PtInAs [F-43m] / ML-r2SCAN+rVV10 / volume 20.2 Å³/atom
Bi2MoO7 [Pc] / ML-r2SCAN+rVV10 / volume 13.7 Å³/atom
HfRh5Te2 [I4/mmm] / ML-r2SCAN meta-GGA / volume 19.0 Å³/atom
Sc4NiIr2 [R-3m] / ML-r2SCAN meta-GGA / volume 18.2 Å³/atom
BaCaSb4S9O3 [P-1] / ML-r2SCAN+U / volume 24.4 Å³/atom
TiTa5C3 [C2/m] / ML-r2SCAN meta-GGA / volume 13.7 Å³/atom
BaNiIr [Imma] / ML-r2SCAN meta-GGA / volume 19.3 Å³/atom
Zn5P2I4 [C222] / ML-r2SCAN+rVV10 / volume 28.0 Å³/atom
KRb2BSe3 [P21/m] / ML-r2SCAN+rVV10 / volume 32.1 Å³/atom
Ti4MnNi4W3O16 [P1] / ML-r2SCAN+U / volume 11.1 Å³/atom
Y2Zn22B7N22 [P6/mmm] / ML-r2SCAN meta-GGA / volume 11.6 Å³/atom
ScInTeO6 [P321] / ML-r2SCAN+rVV10 / volume 11.9 Å³/atom
BaMgN [P3m1] / ML-r2SCAN+rVV10 / volume 24.4 Å³/atom
ScNi2Ga7 [I4/mmm] / ML-r2SCAN meta-GGA / volume 15.7 Å³/atom
Th2AgI2F14 [C2/m] / ML-r2SCAN meta-GGA / volume 17.7 Å³/atom
CaWB3 [P21/m] / ML-r2SCAN meta-GGA / volume 11.5 Å³/atom